Estimated by a model fitted to DFT

crystal; method; remark; work of separation [J/m²]
PtSe2 (0001) on TaB (010); ML-estimated r2SCAN+rVV10; -; 2.47
Nb2B3 (010) on PrHg (110); ML-estimated r2SCAN+rVV10; -; 2.7
W2B (101) on TaS2 (0001); ML-estimated r2SCAN+rVV10; -; 2.38
I41/amd NbBO4(110) on I-42d MgGeAs2(110); ML-estimated r2SCAN+rVV10; -; 0.82
V2GaC (0001) on Si2CN4 (100); ML-estimated r2SCAN+rVV10; this method failed a lab check: work of separation; 2.84
Pt (100) on VRh3 (100); ML-estimated r2SCAN+rVV10; -; 5.75
Ba (110)/TiSi2 (001) (C49 type) interface; ML-estimated r2SCAN+rVV10; this method has passed no lab check, and failed one on pairs that react; 1.55
cubic CuI (110) on PdSe2 (001); ML-estimated r2SCAN+rVV10; -; 0.22
NdHg (100) on GdSb (100); ML-estimated r2SCAN+rVV10; -; 1.87
Rh (111) on Pd (111); ML-estimated r2SCAN+rVV10; -; 4.6
GaAsO4 (0001) on rhombohedral MoS2 (0001); ML-estimated r2SCAN+rVV10; -; 0.38
ZrB12 (110) on Ag (110); ML-estimated r2SCAN+rVV10; -; 2.42
ZrB12 (111) on TiB (001); ML-estimated r2SCAN+rVV10; -; 5.03
Cu2CdSiTe4 (001) on Ba2PdF6 (100); ML-estimated r2SCAN+rVV10; -; 0.49
LaYO3 (001) on SrHCl (001); ML-estimated r2SCAN+rVV10; -; 0.39
Sb2Te (0001) on AgYTe2 (101); ML-estimated r2SCAN+rVV10; this method failed a lab check: work of separation; 0.35
I41/amd Sn(101) on P63/mmc LiNbO2(0001); ML-estimated r2SCAN+rVV10; this method failed a lab check: work of separation; 0.77
NdHg (110) on Mg (10-10); ML-estimated r2SCAN+rVV10; -; 1.56
CrCl3 (0001) on InGa3N4 (010) [wurtzite (11-20)]; ML-estimated r2SCAN+rVV10; -; 0.34
TlErS2 (0001) on PtS (100); ML-estimated r2SCAN+rVV10; -; 0.81
Cu (110) on As2Te3 (100); ML-estimated r2SCAN+rVV10; this method failed a lab check: work of separation; 1.13
Cmcm ZrSi2(010) on P6/mmm YB2(11-20); ML-estimated r2SCAN+rVV10; -; 3.45
Hf (10-10) on Ti2AlN (10-10); ML-estimated r2SCAN+rVV10; -; 2.88
CoSi (100) on Ba5Sb4 (100); ML-estimated r2SCAN+rVV10; this method failed a lab check: work of separation; 1.69
Ta (110) on MnTe (10-12); ML-estimated r2SCAN+rVV10; this method failed a lab check: work of separation; 2.14
P213 CoSi(111) on Pm-3m Ti3InN(111); ML-estimated r2SCAN+rVV10; -; 4.52
Pm-3m ErMg(110) on Pbcn Mo2C(010); ML-estimated r2SCAN+rVV10; -; 3.73
In (101)/monazite-structured LaPO4 (001) interface; ML-estimated r2SCAN+rVV10; this method failed a lab check: a work of adhesion's change between two substrates; 0.46
Ti2InN (10-10) on PtIn2 (110); ML-estimated r2SCAN+rVV10; -; 1.48
Im-3m Na(110) on Im-3m Cs(100); ML-estimated r2SCAN+rVV10; -; 0.23
Bi3Se4 (0001) on CdP2 (100); ML-estimated r2SCAN+rVV10; this method failed a lab check: work of separation; 0.41
TaSi2 (10-10) on NaInS2 (10-14); ML-estimated r2SCAN+rVV10; this method failed a lab check: work of separation; 1.4